This document contains no calculations or measurements, only machine-learned estimates of what each named method would give. Some random noise has been added.

For the Sc0.8Y0.2O1.5/Si(001) heterointerface hosting In on a host lattice site (remark: an idealized interface; a learned potential made the glass), the ML-r²SCAN interface segregation energy (referenced to the dopant inside the semiconductor, negative if the best interface site attracts it) is -0.4 eV.
In this work, the bulk-to-interface transfer energy (dopant energy at the best interface site minus that in the semiconductor) for substitutional Sb at the boundary between Si(001) and a film of Pt5Ga3 (remark: an idealized interface) at the ML-r²SCAN level is -0.7 eV.
Result for the W_i defect at the interface that Ge(001) forms with PdSi (remark: an idealized interface), ML-r²SCAN level, minimum segregation energy (interface minus semiconductor interior, at the most favourable site): -2.4 eV.
The entry for W (bcc) on SiGe(110) with interstitial O at the interface (remark: an idealized interface) records the ML-r²SCAN solute segregation energy (energy with the dopant at its preferred interface site less that with it in the semiconductor) as about -1.4 eV.
Evaluating the dopant segregation energy for one H atom in an interstitial position placed at the Gd3Si5-on-Ge(111) interface (remark: an idealized interface) with ML-r²SCAN gives -2.06 eV.
